Estimates, from a fitted model

# ML-estimated fundamental gap [eV]; ML-estimated Debye characteristic temperature [K]; ML-estimated bulk modulus [GPa]
In$_{0.8}$CdSb$_{0.2}$Br$_{3}$ 2.6 140 20.4
RbTl$_{3}$Te$_{2}$ 0.8 110 17.9
In$_{1.95}$Sn$_{0.05}$O$_{3}$ 3.6 420 178
MgSb2Si 1.4 250 51
Ga$_{2}$SbN$_{3}$ 2.2 440 115
LiMg$_{0.9}$Zn$_{0.1}$Bi 0.38 250 36.2
Al$_{0.05}$Ga$_{0.95}$P (#186) 2.3 440 86
Dy$_{3}$Te$_{2}$K$_{3}$O$_{12}$ 4.0 420 110
YLa$_{2}$IO$_{4}$ 4.5 280 66
CeKGeSe$_{4}$ 2.0 180 23.9
Ba$_{2}$ScInTe$_{5}$ 1.2 180 31.9
MnP2 0.38 710 137
Si$_{2}$H$_{18}$C$_{6}$Se 5.1 260 8.6
CuGa$_{0.9}$Ge$_{0.1}$S$_{2}$ 2.3 350 90
Cs3Cr3As4Se12 1.0 160 20.2
ZnC$_{0.85}$Si$_{0.15}$N$_{2}$ 4.1 390 79